A fitted model's guesses for real and hypothetical materials (not first-principles results)

Ba₆LiCuSiPd₃ (C2/c) / ML-r2SCAN / formation energy from the elements -0.38 eV atom⁻¹
melt-quenched amorphous HfO₂–B₂O₃–ZrO₂ (82.5 mol% HfO₂, 13 mol% B₂O₃, 4.5 mol% ZrO₂) / ML-r2SCAN+rVV10 (remark: a learned potential made the glass) / formation energy -3.49 eV atom⁻¹